Si0.69Zr0.23B0.08O0.784N0.784 glass by ML-r²SCAN+rVV10 (remark: a learned potential made the glass) => modulus of elasticity in tension 137 GPa
Sc2MgZrC (space group No. 123) by ML-r2SCAN => bulk modulus B 98 GPa